Surrogate-model predictions

ML-estimated DFT-HSE06 predicts that the iodine-sodium pair (I(O)–Na(i)) in monoclinic HfO2 has an Eb for I(O)^7+ + Na(i)^+ ⇌ (I(O)–Na(i))^8+ (energy released on pairing) of -1.1 eV.